Predictions of a model fitted to DFT for known or invented materials:

CdGaAsSe (space group P3m1) by ML-r2SCAN+rVV10 → highest longitudinal phonon frequency at gamma 270 cm-1
Ti$_{3}$CaGa$_{2}$ (space group P4/mmm) by ML-r²SCAN → elastic constant (C66) 54.3 GPa
4H-SiC (000$\bar{1}$)–Sc$_{2}$Pt interface by ML-r2SCAN with HSE06 band edges (remark: this method failed a lab check) → hole barrier 1.95 eV
Ba$_{3}$CdPt$_{8}$ (space group P$\bar{6}$m2) by ML-r²SCAN → states at Fermi level 0.513 per eV per atom